AlKP2S6 (No. 43) | ML-hybrid DFT (HSE06) | estimated band gap: 3.91 eV
Ag2CaGeSe4 (No. 4) | ML-hybrid DFT (HSE06) | estimated band gap: 1.31 eV
Ga6O14Sr5 (No. 9) | ML-hybrid DFT (HSE06) | estimated band gap: 4.53 eV
Tl3NbS4 (I-43m) | ML-DD-r²SCANH with spin-orbit coupling | estimated band gap: 3.17 eV
Cs2GeHgTe4 (No. 70) | ML-hybrid DFT (HSE06) | estimated band gap: 1.32 eV
GaLiS2 (No. 122) | ML-hybrid DFT (HSE06) | estimated band gap: 4.13 eV
C34H35N3O2 (No. 1) | ML-hybrid DFT (HSE06) | estimated band gap: 3.87 eV
CeCl10Fe2FrLa (No. 13) | ML-hybrid DFT (HSE06) | estimated band gap: 3.00 eV